These calculated values have been blurred a little, so none is exact.

The approximate r²SCAN (VASP, relaxed) result for the change in electron Schottky barrier height of the B-doped a-Ni0.50Si0.50/Si contact (sample 1, dopant on Si site 1 in plane 3, with 4 Si neighbors) is about 0.4 eV.
The energy of an interstitial at the interface relative to the main interface site obtained with approximate HSE06 for interstitial O at the Si0.5Ge0.5/Si(001) interface (1.69×10¹⁴ per cm²) (remark: the alloy is an ordered stand-in) is about -0.03 eV.
The approximate r2SCAN number for the interfacial segregation energy (Si bulk reference) of Pb in place of Ge or Si at the interface of Si on Si0.75Ge0.25(001) (1.66×10¹⁴ per cm²) (remark: the alloy is an ordered stand-in) is about -0.01 eV.
The table lists the approximate HSE06 association energy for neutral defects (energy cost of separating the pair) for Al on Hf's site next to Ti on Hf's site in HfO2 (Pca21) as about 1.23 eV.
System: the Mg-for-Al or Mg-for-Ga substitution at the heterointerface of Al0.25Ga0.75N on (0001)-oriented GaN (2.85×10¹⁴ per cm²); functional: approximate r2SCAN; relative energy (Ga site in the 2nd atomic layer of Al0.25Ga0.75N vs. main interface site): 0.06 eV.
The migration barrier in all three dimensions obtained with approximate r2SCAN for interstitial Cu diffusion in cubic ZnTe (F-43m, cubic, zinc-blende, q = +1) is 0.46 eV.
For the In-doped a-Ti0.50Si0.50/Si contact (sample 17, dopant on Si site 1 in plane 2, with 4 Si neighbors), the change in electron Schottky barrier height expected from approximate r²SCAN (VASP, relaxed) is 0.3 eV.
